Surrogate-model predictions

[ML-r²SCAN+rVV10] I4_1/amd Zr9S2(101) grown on Im-3m Li(110): work per unit area to separate the interface into two free surfaces = 1.77 J/m^2